Machine-learning estimates, not calculations

diamond, tin in place of one carbon atom paired with interstitial fluorine; ML-estimated HSE06 (remark: shallow levels aren't counted); transition level above valence band (0/-1) 1 eV
monoclinic ZrO2 (P21/c), interstitial Li and substitutional Ti on the Zr site on neighbouring sites; surrogate HSE06 (remark: shallow levels aren't counted); +1/0 thermodynamic level (from VBM) 3.38 eV
rutile GeO2 (P42/mnm), extra H atom between lattice sites next to an extra N atom between lattice sites; ML-predicted HSE06; Fermi-level-dependent binding energy at the conduction band's bottom 1.9 eV
zinc-blende InP (F-43m), K on In's site next to a vacancy of P; ML-predicted HSE06 (remark: shallow levels aren't counted); +1/-1 charge-state transition energy above the VBM 0.76 eV
HfZrO4, N in interstitial configuration in charge state -1, ordered ferroelectric; ML-predicted HSE06; activation energy for migration 1.04 eV
polar orthorhombic HfO2, extra, interstitial Be atom beside Se in place of one O atom; ML-HSE06; binding energy (positive if they attract) (Se_O(+6) + Be_i(+2) → Se_O–Be_i(+8)) -1.6 eV
diamond cubic Si (Fd-3m), interstitial Na atom immediately neighbouring an interstitial Cl atom; ML-estimated HSE06; pair binding energy (Cl_i(0) + Na_i(+1) → Cl_i–Na_i(+1)) 0.31 eV
3C-SiC, interstitial Ca atoms [+2]; ML-predicted HSE06; activation energy for migration 2.32 eV
wurtzite GaN, Mn_Ga-Zn_Ga pair; ML-predicted HSE06 (remark: shallow levels aren't counted); +1/0 level, VBM-referenced 0.86 eV
β-Ga2O3, C occupying one O site paired with Sb at a site normally held by Ga at nearest-neighbour distance; ML-estimated HSE06; neutral binding energy 2.03 eV
alpha-SnO, interstitial F as a nearest neighbour of interstitial Mn; ML-predicted HSE06; binding energy for all-neutral constituents 1.14 eV
α-Al2O3, Hf on Al's site next to Mn on Al's site; ML-estimated HSE06; binding energy of the complex formed via Hf_Al(-1) + Mn_Al(-2) → Hf_Al–Mn_Al(-3) 0.74 eV
w-AlN, As on the N sublattice as a nearest neighbour of a single C atom replacing Al; estimated HSE06; binding energy of the complex formed via As_N(0) + C_Al(-3) → As_N–C_Al(-3) 2.45 eV
hexagonal La2O3, complex of a single Sn atom replacing La and Si on the O sublattice at nearest-neighbour separation; surrogate HSE06; binding energy (positive if they attract) (Fermi level at the conduction band's bottom) 0.46 eV
Si2N2O (Cmc21), N occupying one O site in the first coordination shell of a single Cl atom replacing N; ML-predicted HSE06; binding energy when E_F lies at the conduction band's bottom -0.77 eV
cubic Y2O3 (Ia-3), aluminum atom occupying an yttrium site paired with a Cl_O substitution; ML-estimated HSE06; E_B (neutral) 1.28 eV
antiferrodistortive SrTiO3, nearest-neighbor pair of substitutional La on the Ti sublattice and Ge substituting for Sr; ML-predicted HSE06; binding energy (positive if they attract) (Fermi level at the conduction band's bottom) 0.23 eV
SiGe, ordered as zinc blende (the real alloy is random), complex of substitutional B on the Ge site and the Pd-on-Si substitution at nearest-neighbour separation; ML-HSE06; energy released by the reaction B_Ge(-1) + Pd_Si(0) → B_Ge–Pd_Si(-1) 0.12 eV
In2O3, Ga_int in charge state +3, bixbyite; ML-predicted r2SCAN; rate-limiting migration barrier 1.01 eV
YOF (yttrium oxide fluoride) (R-3m, No. 166), diffusion of interstitial vanadium, rhombohedral, q=+5; ML-HSE06 hybrid DFT; migration barrier 2.35 eV
ZrSiO4, Sb on interstitial sites [+5], zircon-type; estimated r2SCAN; long-range migration barrier 1.83 eV
alpha-quartz SiO2 (P3221), Zr occupying one Si site and Re on the Si sublattice side by side; ML-HSE06; E_B (neutral) 0.36 eV
InGaZnO4 (P2/m), As on Ga's site next to Hf on Ga's site, an ordered alloy; surrogate HSE06 (remark: shallow levels aren't counted); transition level above valence band (+3/+1) 2.33 eV
β-Si3N4, Ta on the Si sublattice directly beside one O atom in place of a host N atom; estimated HSE06; binding energy (positive if they attract) (O_N(-3) + Ta_Si(-1) → O_N–Ta_Si(-4)) 1.35 eV